Properties predicted by machine learning for materials that may not exist (not first-principles results):

compound, symmetry, case, theory, remark, result
SrFeAg2Te2F2, "P4mm, #99", -, ML-r²SCAN, -, electron effective mass 6.1 electron masses
Ca2TiO4, "P-1, #2", -, ML-r²SCAN, -, electronic permittivity 3.40
LaIn3S6, "R3, #146", -, ML-r²SCAN, -, electronic permittivity by r2SCAN 7.43
amorphous Ta45Si35Y20 oxynitride with 28% N, -, -, ML-HSE, a learned potential made the glass, predicted gap with tail states 3.65 eV
In0.4375Ga0.5625As0.9375Sb0.0625/Zn0.0625Cd0.5625Mg0.375Se on Zn0.625Cd0.375Se(001), -, -, ML-HSE06+SOC, this method failed a lab check, hole barrier from the first layer into the second 1.20 eV
ThPu2O6, "P-3m1, #164", "vacancy-mediated oxygen self-diffusion, ion charge: -2, path: the easiest", ML-r2SCAN on a learned potential's paths, -, migration barrier 0.57 eV
InGaP2(001) covered by PdH, -, -, ML-r²SCAN, -, interface energy -0.12 J/m²
amorphous Mg43Hf34Zr23 oxynitride with 50% N, -, -, ML-r2SCAN+rVV10, a learned potential made the glass, formation energy -2.38 eV/atom
Al0.25Ga0.75Sb/AlAs0.3125Sb0.6875 on InP(001), -, -, ML-HSE06+SOC, this method failed a lab check, hole barrier from the first layer into the second 0.61 eV
ScRh3(100)/monoclinic ZrO2(110), -, -, ML-r2SCAN+rVV10, this method failed a lab check, work of separation 2.05 J/m²
largely disordered CaTi electrode on amorphous HfO2, -, -, ML-r²SCAN, a learned potential made the glass, unrelaxed work of separation 3.82 J/m²
ZrMn2Ga4, "I4/mmm, #139", -, "ML-r2SCAN, quasi-harmonic to first order", -, mean linear thermal expansion at 300 K by r2SCAN 15.4 10⁻⁶/K